Machine-learning estimates for known or invented materials (not calculations):

1. Li2CdSnSe2S2 (Pc): ML-r2SCAN+rVV10 energy of cohesion 3.40 eV/atom
2. Sr6TaInMo2Pt (P4mm, No. 99): ML-r2SCAN estimated E_g^SOC 0.00 eV
3. Al5FeCr4 (P4/mmm, No. 123): ML-r2SCAN C33 151 GPa
4. KTl3Cl4 (Cmmm, No. 65): ML-r2SCAN+rVV10 zero-point vibrational energy 15.5 meV atom⁻¹